Within an ML model of the study of a defect (r2SCAN+rVV10, against HSE06's band edges, with one trapped carrier's self-interaction removed), the point defect Ga_Cd in orthorhombic Cd4Te3S [Pmm2] (remark: further charges may be stable) is found to have an E_f(defect) at EF = (EV + EC)/2 for the most favorable chemical potentials of 0.04 eV.
Within an ML model of the study of a defect (r2SCAN, against HSE06's band edges), the point defect S_i in tetragonal InAl3As4 [I-42m] (remark: further charges may be stable) is found to have an E_f(defect) at EF = (EV + EC)/2 for the most favorable chemical potentials of 2.71 eV.
Within an ML model of the study of a defect (r2SCAN+rVV10, against HSE06's band edges), the point defect H_i in monoclinic Ag2HgSnTeS3 [Cm] (remark: further charges may be stable) is found to have an E_f(defect) at EF = (EV + EC)/2 for the most favorable chemical potentials of 0.86 eV.
Within ML-r2SCAN with HSE06 band edges, interstitial Li in In2Ge2O7 [Fd-3m] (in the growth that favours it most) (remark: further charges may be stable) is found to have a formation energy for EF in the middle of the band gap of 0.62 eV.
Within ML-r2SCAN+rVV10 with HSE06 band edges, the point defect Al_i in cubic Al3GaAs4 [P-43m] (in the growth regime where the defect forms most readily) (remark: further charges may be stable) is found to have a formation energy for EF in the middle of the band gap of 3.22 eV.
The point defect P_S in orthorhombic Li3BS3 [Pnma] (in the growth regime where the defect forms most readily) was studied in ML-r2SCAN with HSE06 band edges (remark: further charges may be stable), where its formation energy for EF in the middle of the band gap equals 2.59 eV.
Within ML-r2SCAN+rVV10 with HSE06 band edges, the point defect Ce_Cd in monoclinic Ag2CdGeS2Se2 [C2] (in the growth regime where the defect forms most readily) (remark: further charges may be stable) is found to have a formation energy for EF in the middle of the band gap of 1.47 eV.
The point defect C_As in orthorhombic Rb2LiInAs2 [Cmce] (in the growth regime where the defect forms most readily) was studied in ML-r2SCAN+rVV10 with HSE06 band edges (remark: further charges may be stable), where its formation energy for EF in the middle of the band gap equals 3.37 eV.
Within ML-r2SCAN with HSE06 band edges, In on Si's site in Cu2MgSiSe3S [Cm] (in the growth that favours it most) (remark: further charges may be stable) is found to have a formation energy for EF in the middle of the band gap of 0.30 eV.
Within ML-r2SCAN with HSE06 band edges, the point defect Mg_i in triclinic Y2Mg3Cu8Sn2O14 [P-1] (in the growth regime where the defect forms most readily) (remark: further charges may be stable) is found to have a formation energy for EF in the middle of the band gap of 3.85 eV.
The point defect Dy_Na in moskvinite-(Y) (KNa2YSi6O15) (in the growth regime where the defect forms most readily) was studied in ML-r2SCAN with HSE06 band edges (remark: further charges may be stable), where its formation energy for EF in the middle of the band gap equals -0.75 eV.
Within ML-r2SCAN+rVV10 with HSE06 band edges, As on S's site in Si2Se3S [Cm] (in the growth that favours it most) (remark: further charges may be stable) is found to have a formation energy for EF in the middle of the band gap of 1.14 eV.
Interstitial H in Zn4Te2SeS [I-42m] was studied in an ML model of the study of a defect (r2SCAN+rVV10, against HSE06's band edges) (remark: further charges may be stable), where its E_f(defect) at EF = (EV + EC)/2 for the most favorable chemical potentials equals 1.98 eV.
The point defect Ni_Mg in cubic MgHg3Te4 [P-43m] (in the growth regime where the defect forms most readily) was studied in ML-r2SCAN+rVV10 with HSE06 band edges (remark: further charges may be stable), where its formation energy for EF in the middle of the band gap equals 0.69 eV.
Within an ML model of the study of a defect (r2SCAN+rVV10, against HSE06's band edges, with one trapped carrier's self-interaction removed), P on S's site in ZnBeS2 [Pna21] (remark: further charges may be stable) is found to have an E_f(defect) at EF = (EV + EC)/2 for the most favorable chemical potentials of 0.51 eV.
The point defect Ni_Nb in monoclinic Nb9O21(AsO4) [C2] was studied in an ML model of the study of a defect (r2SCAN+rVV10, against HSE06's band edges) (remark: further charges may be stable), where its E_f(defect) at EF = (EV + EC)/2 for the most favorable chemical potentials equals 2.59 eV.